Estimated by a model fitted to DFT

{"formula": "tetragonal Ga₂AsP(001) [zincblende (100)] covered by tetragonal Ca₂ZnN₂(001)", "xc": "surrogate r2SCAN+rVV10", "work of separation (WoS) [J/m2]": 1.2}
{"formula": "cubic Mg₃NF₃(100) covered by orthorhombic silicon diselenide (010)", "xc": "surrogate r2SCAN+rVV10", "work of separation (WoS) [J/m2]": 0.3}
{"formula": "rhombohedral Ca₂AsI(0001) covered by rutile ruthenium dioxide (110)", "xc": "surrogate r2SCAN+rVV10", "remark": "this method failed a lab check: work of separation", "work of separation (WoS) [J/m2]": 0.3}
{"formula": "Nb(110) on ThO2(110) (fluorite structure)", "xc": "surrogate r2SCAN+rVV10", "remark": "this method failed a lab check: a work of adhesion's change between two substrates", "interfacial cleavage energy [J/m2]": 1.4}
{"formula": "Pm-3m Ba3SnO(111) on Fm-3m Pt(111)", "xc": "surrogate r2SCAN+rVV10", "work of separation (WoS) [J/m2]": 3.2}
{"formula": "hexagonal PtSn(10-11) covered by cubic YPt₃(110)", "xc": "surrogate r2SCAN+rVV10", "work of separation (WoS) [J/m2]": 3.3}
{"formula": "P213 PtAl(100) on Pm-3m YMg(110)", "xc": "surrogate r2SCAN+rVV10", "work of separation (WoS) [J/m2]": 2.7}
{"formula": "orthorhombic zirconium monosilicide (001) covered by orthorhombic V₂B₃(111)", "xc": "surrogate r2SCAN+rVV10", "work of separation (WoS) [J/m2]": 2.9}
{"formula": "hexagonal sodium arsenide (0001) covered by cubic YZn(110)", "xc": "surrogate r2SCAN+rVV10", "remark": "this method failed a lab check: work of separation", "work of separation (WoS) [J/m2]": 0.8}
{"formula": "fluorite-type PtIn₂(111) covered by β′-TaRu(101)", "xc": "surrogate r2SCAN+rVV10", "work of separation (WoS) [J/m2]": 2.6}
{"formula": "hexagonal zirconium(10-11) covered by trigonal silver subfluoride (10-10)", "xc": "surrogate r2SCAN+rVV10", "work of separation (WoS) [J/m2]": 3.8}
{"formula": "rhombohedral neodymium aluminate (11-20) covered by loellingite iron diarsenide (010)", "xc": "surrogate r2SCAN+rVV10", "work of separation (WoS) [J/m2]": 1}
{"formula": "rhombohedral silver indium oxide (01-12) covered by tetragonal Ti₅Si₄(001)", "xc": "surrogate r2SCAN+rVV10", "remark": "this method failed a lab check: work of separation", "work of separation (WoS) [J/m2]": 3.2}
{"formula": "orthorhombic Zr₂Se(010) covered by α-Al(111)", "xc": "surrogate r2SCAN+rVV10", "work of separation (WoS) [J/m2]": 2.3}
{"formula": "cubic LuPd(110) covered by D03 LaMg₃(110)", "xc": "surrogate r2SCAN+rVV10", "work of separation (WoS) [J/m2]": 1.9}
{"formula": "A15 trichromium silicide (100) covered by hexagonal Ti₂AlC(0001)", "xc": "surrogate r2SCAN+rVV10", "work of separation (WoS) [J/m2]": 4.8}
{"formula": "trigonal titanium ditelluride (0001) covered by hexagonal Nb₃Se₄(10-10)", "xc": "surrogate r2SCAN+rVV10", "work of separation (WoS) [J/m2]": 0.9}
{"formula": "P63/mmc MoS2(0001) on P-3m1 MgI2(0001)", "xc": "surrogate r2SCAN+rVV10", "work of separation (WoS) [J/m2]": 0.2}
{"formula": "tetragonal diiron boride (001) covered by D03 LaMg₃(110)", "xc": "surrogate r2SCAN+rVV10", "work of separation (WoS) [J/m2]": 2.7}
{"formula": "perovskite potassium magnesium hydride (110) covered by cubic yttrium monoselenide (100)", "xc": "surrogate r2SCAN+rVV10", "remark": "this method failed a lab check: work of separation", "work of separation (WoS) [J/m2]": 0.9}
{"formula": "Pm-3n Mo3Ga(100) on R-3 BaSnF6(01-12)", "xc": "surrogate r2SCAN+rVV10", "remark": "this method failed a lab check: work of separation", "work of separation (WoS) [J/m2]": 0.9}
{"formula": "cubic holmium monotelluride (100) covered by hexagonal tungsten carbide (10-10)", "xc": "surrogate r2SCAN+rVV10", "work of separation (WoS) [J/m2]": 2.1}
{"formula": "Pm-3m NdB6(111) on P63mc MoN(11-20)", "xc": "surrogate r2SCAN+rVV10", "work of separation (WoS) [J/m2]": 2.8}
{"formula": "Fm-3m Au(111) on P6/mmm LaZn5(0001)", "xc": "surrogate r2SCAN+rVV10", "work of separation (WoS) [J/m2]": 2.9}